Li7La3ZrSiH24Ir4 in C2 / ML-HSE06 / estimated E_gap 1.59 eV
tetragonal SrMgS2 in I41/amd / ML-HSE06 / estimated E_gap 3.49 eV
tetragonal AlCoTa6 in P4/mmm / ML-HSE06 / estimated E_gap 0.00 eV
tetragonal Ga2TeSe2 in I41md / ML-GW (G0W0@r2SCAN) / estimated E_gap 3.02 eV
monoclinic Li4MgMo2N6 in Cc / ML-HSE06 / estimated E_gap 3.19 eV
rhombohedral Pb2MnUO6 in R3 / ML-HSE06 / estimated E_gap 2.55 eV
CaMgAlInO5 in C2/c / ML-DD-r2SCANH with spin-orbit coupling / estimated E_gap 5.89 eV
monoclinic Mo2O3(PO4)2 in P21/m / ML-HSE06 / estimated E_gap 3.78 eV
orthorhombic gadolinium orthogallate in Pnma / ML-HSE06 / estimated E_gap 5.83 eV
monoclinic Cu2CdGeO4 in C2/c / ML-DD-RSH-CAM / estimated E_gap 2.47 eV
monoclinic Ca4Ag9Ge2Cl12F16 in C2/m / ML-HSE06 / estimated E_gap 0.00 eV
orthorhombic ordered Cs0.5Rb0.5Te in Pmc21 / ML-HSE06 / estimated E_gap 1.60 eV
triclinic C18H16IS8 in P-1 / ML-HSE06 / estimated E_gap 0.36 eV
hexagonal HfTeCl in P63mc / ML-HSE06+D3 / estimated E_gap 0.04 eV
rhombohedral CsZrTl3ClF9 in R-3m / ML-HSE06 / estimated E_gap 4.89 eV
C16H28N2O4 in P-1 / ML-HSE06 / estimated E_gap 5.24 eV